These calculated values have been blurred a little, so none is exact

- 4H-SiC, nearest-neighbour pair of As on the Si sublattice and the Be-on-Si substitution: approximate HSE06 energy lowering upon pairing, As_Si(+1) + Be_Si(-1) → As_Si–Be_Si(0) 0.24 eV
- α-Al2O3, La-on-Al substitution in the first coordination shell of the La_Al substitutional defect: approximate HSE06 0/-1 level relative to the VBM 8.31 eV
- monoclinic ZrO2, substitutional Sc on the Zr sublattice beside Hf at a Zr site: approximate HSE06 +2/0 level relative to the VBM -0.17 eV
- wurtzite GaN (space group P63mc), 1NN complex of the Fe-on-Ga substitution with the F_N substitutional defect: approximate HSE06 transition level above valence band (+2/+1) 0.82 eV
- cubic BAs (space group F-43m), 1NN complex of a single C atom replacing As with a vacant As site: approximate HSE06 (remark: C_As–v_As(-1) can rearrange into a lower defect; v_As(-1) can rearrange into a lower defect) Fermi-level-dependent binding energy at the conduction band's bottom -0.03 eV
- monoclinic HfO2, Si_Hf-Y_Hf complex: approximate HSE06 (remark: some electrons of Si_Hf–Y_Hf(-2) may be the host's own; some electrons of Si_Hf–Y_Hf(-3) may be the host's own) transition level above valence band (-2/-3) 5.48 eV
- bixbyite In2O3, F on O's site next to Zr on In's site: approximate HSE06 equilibrium binding energy at mid-gap -0.32 eV
- β-Ga2O3, extra O atom between lattice sites with the Ti_Ga substitutional defect as its nearest neighbour: approximate HSE06 defect-pair binding energy for Ti_Ga(+1) + O_i(-2) → Ti_Ga–O_i(-1) 1.9 eV
- silicon, P occupying one Si site as a nearest neighbour of Bi occupying one Si site: approximate HSE06 binding energy at E_F = the valence band's top -0.33 eV
- h-BN (space group P63/mmc), Si on B's site next to a vacancy of N: approximate HSE06 (remark: Si_B–v_N(0) has rearranged away from the named sites) binding energy of the 0 complex 4.15 eV
- zinc-blende ZnSe, interstitial Mg in charge state +2: approximate r2SCAN kinetic barrier to long-range diffusion (in all three dimensions) 0.87 eV
- B1 MgO, magnesium vacancy beside an Al_Mg substitution: approximate HSE06 0/-1 transition level relative to the CBM (downward) 5.67 eV
- InGaZnO4 (space group P2/m), complex of N substituting for O and a Ga vacancy, an ordered alloy: approximate HSE06 (remark: the host may rearrange around N_O–v_Ga(+2); the host may rearrange around N_O(+2); the host may rearrange around v_Ga(0); v_Ga can rearrange into a lower defect) complex binding energy, N_O(+2) + v_Ga(0) → N_O–v_Ga(+2) 6.11 eV
- wurtzite AlN (space group P63mc), Ca on Al's site next to a vacancy of Al: approximate HSE06 (remark: the host may rearrange around Ca_Al–v_Al(-1); Ca_Al–v_Al can rearrange into a lower defect) transition level above valence band (-1/-2) 2.48 eV
- Y3Al5O12, La_i, q = +3, garnet: approximate HSE06 (remark: r2SCAN's barrier changed by -0.34 eV from the smaller supercell to the larger, so it may not be converged in the cell's size; In r2SCAN a form with the displaced host atom further from the guest, or the host further rearranged, lies up to 0.4 eV below the lowest compact form) rate-limiting migration barrier (in all three dimensions) 1.19 eV
- HfSiO4 (space group I41/amd), P substituting for Si and an empty Si lattice site side by side: approximate HSE06 (remark: P_Si–v_Si(-5) has rearranged away from the named sites; P_Si–v_Si(-5) may not be converged; P_Si–v_Si can rearrange into a lower defect; v_Si(-4) may not be converged; v_Si can rearrange into a lower defect) binding energy of the complex formed via P_Si(-1) + v_Si(-4) → P_Si–v_Si(-5) -0.62 eV